{"compound": "Ca4Zr[B4O6(OH)6](CO3)2", "space_group": "#12", "method": "ML-r2SCAN+rVV10 shifted to the HSE06 gap", "direct absorption onset at α = 1 μm⁻¹ [eV]": 6.44}
{"compound": "AgBeRb2Bi4", "space_group": "#82", "method": "ML-DFT-r2SCAN", "wavenumber of the most intense infrared band [1/cm]": 420}
{"compound": "Y2Si2O7 (YPS)", "space_group": "#14", "system": "N_O defect", "method": "ML-DFT-HSE06", "remark": "further charges may be stable", "Ec − ε(-/0) [eV]": 4.03}
{"compound": "MgMoSO6", "space_group": "P21212", "system": "neutral S vacancy, S-rich", "method": "ML-r2SCAN+rVV10", "change in net magnetisation [μB]": 0.00}
{"compound": "CaFeSi2O7", "space_group": "#5", "method": "ML-r2SCAN+U", "separation between the lowest conduction band and the next one of the same spin [eV]": 2.24}
{"compound": "BaMg2ZnS4", "space_group": "#63", "method": "ML-DFT-r2SCAN", "C33 [GPa]": 105}
{"compound": "NiMoF6", "space_group": "#148", "method": "ML-r2SCAN+U shifted to the HSE06 gap", "ordinary index no at 589 nm (E ⊥ c)": 1.66}
{"compound": "NaGaSe2", "space_group": "#92", "method": "ML-DFT-r2SCAN", "conduction-band polaron mass [m_0]": 0.337}
{"compound": "Ba3Y12Ga14Fe4Pt3", "space_group": "Pm", "method": "ML-DFT-r2SCAN", "R at λ = 650 nm [%]": 52.9}
{"compound": "AgAuBi2O4", "space_group": "#187", "system": "H_i defect", "method": "ML-r2SCAN with HSE06 band edges", "remark": "further charges may be stable", "Ec − ε(0/+) [eV]": 0.05}
{"compound": "NaCl(110)/MnF2(100)", "method": "ML-r2SCAN+rVV10 with HSE06 band edges", "band offset CBM(film) − CBM(substrate) [eV]": 0.60}
{"compound": "(1 0 0)-oriented Mg2Ge2AsP3 surface", "space_group": "#5", "system": "from the bulk band edges", "method": "ML-DFT-HSE06", "EA [eV]": 3.72}
{"compound": "Ir3Rh8Si5", "space_group": "#221", "method": "ML-DFT-r2SCAN", "imaginary part of the interband dielectric function at 3 eV": 16.1}
{"compound": "Lu2In2PbS", "space_group": "#187", "method": "ML-DFT-HSE06", "predicted electronic band gap Eg with SOC included [eV]": 0.00}
{"compound": "Sc3Mg2", "space_group": "#63", "method": "ML-DFT-r2SCAN", "imaginary part of the interband dielectric function at 1 eV": 28.7}
{"compound": "Hf6CN5", "space_group": "#12", "method": "ML-DFT-r2SCAN", "reflectance dip wavelength [nm]": 429}
{"compound": "Y2CuAu4Al3", "space_group": "#139", "method": "ML-DFT-r2SCAN", "cohesive energy with SOC [eV/atom]": 4.44}
{"compound": "PdHf2S4", "space_group": "Fd-3m", "method": "ML-DFT-r2SCAN", "formation energy E_f calculated with spin–orbit coupling (SOC) [eV/atom]": -1.52}
{"compound": "Sr2Pt4GeAs3", "space_group": "P-4m2", "method": "ML-DFT-r2SCAN", "imaginary part of the interband dielectric function at 1 eV": 24.2}
{"compound": "RbAm(MoO4)2", "space_group": "#2", "method": "ML-DFT-r2SCAN", "magnetic moment per atom [μB/atom]": 0.477}
{"compound": "SrVOF5", "space_group": "#57", "method": "ML-DFT-r2SCAN", "crystal binding energy relative to isolated atoms [eV/atom]": 5.17}
{"compound": "Tl3Ga5O12", "space_group": "#4", "system": "C_Tl defect, defect formation energy minimized over growth conditions", "method": "ML-r2SCAN with HSE06 band edges", "remark": "further charges may be stable", "formation energy in the +1 charge state with the Fermi level at the valence band maximum [eV]": -0.23}
{"compound": "La4BiO4I", "space_group": "#12", "method": "ML-r2SCAN shifted to the HSE06 gap", "direct absorption onset at α = 10 μm⁻¹ [eV]": 1.82}
{"compound": "La4Cu3Mg", "space_group": "#25", "method": "ML-DFT-r2SCAN", "C13 [GPa]": 33}